The following values are all machine-learning estimates of the named functional's results, rather than calculations or measurements. Some random noise has been added.

The estimated r2SCAN value of the separation energy per unit area (after relaxation, impurity kept on the side that minimizes the energy) for an interface holding an amount of hydrogen equivalent to 0.50 ML between Sn(100) and rock salt-structured LiF(001) (remark: not checked against measurements) is about 0.0 J/m2.
For the work of adhesion (energy per area to part the interface into relaxed surfaces, leaving the impurity where the energy is lower) for B-terminated aluminium diboride-structured NbB₂(0001) covered first with a sheet density of 8.0e14 oxygen atoms per cm² and then with Au(111) (remark: this method has passed no lab check, and failed one on pairs that react), the estimated r²SCAN+rVV10 value is about 0.7 J/m2.
As for Be on Ge's site next to interstitial Na in zinc-blende SiGe (F-43m, an ordered alloy), the complex binding energy for neutral defects (positive = bound) with estimated HSE06 comes out at about 1.8 eV.
Based on estimated HSE06, the binding energy (positive if they attract) (between neutral defects) for the (Mn_i–Ti_Ge) defect complex in Ge is estimated at about 2.75 eV.
For the O–P complex (O$_{i}$–P$_{O}$) in rutile SnO$_2$, the pair binding energy for neutral pair from neutral constituents (isolated defects minus complex) expected from estimated HSE06 is about 2.9 eV.
Here the interface segregation energy (lowest-energy interface site minus semiconductor bulk site) for the NiGe/SiGe(001) interface with phosphorus at a site normally held by Si (remark: an idealized interface) is given by estimated r2SCAN as -0.9 eV.
With exchange and correlation described by estimated r2SCAN, the best-site segregation energy (interface minus semiconductor interior) for an interface between La and Si(111) containing a single scandium interstitial (remark: an idealized interface) is -2.11 eV.
Method: estimated HSE06; property: binding energy (positive if they attract) (between neutral defects); structure: Cl on P's site next to interstitial O in zinc-blende GaP (F-43m); value: 1.31 eV.
Turning to the P_Si substitutional defect at the junction of ScNi₂Ga and Si(001) (remark: an idealized interface), the estimated r2SCAN bulk-to-interface segregation energy amounts to -1.1 eV.
For the dopant-decorated vacancy GaMgV in Ge, estimated HSE06 gives the total neutral-cluster binding energy as 2.7 eV.
At the estimated r²SCAN+rVV10 level, the relaxed work of separation for Pd(111) on Hf-terminated orthorhombic perovskite-structured SrHfO₃(101) with a sheet density of 9.0e14 oxygen atoms per cm² between them (remark: this method failed a lab check: a work of adhesion's change between two substrates) is 1.2 J/m2.
